Values estimated by a neural network for possibly hypothetical materials (not simulated directly).

With ML-DFT-r2SCAN, we obtain for Sr4CaSi3 (I4/mcm) a ρ0 × λ of 338 ×10⁻¹⁶ Ω m².

Calculations on Y3Zn3CuSiGe3 (Pmm2) with ML-DFT-r2SCAN yield an Im ε_inter at ħω = 0.75 eV of 27.3.

Calculations on Y2Ir3RuSb4 (P-4m2) with ML-DFT-r2SCAN yield a Poisson ratio of 0.396.

With ML-DFT-r2SCAN, we obtain for Sn5O2(PO4)2 (P-1) a Debye temperature ΘD based on the mean phonon frequency ⟨ω⟩ of 741 K.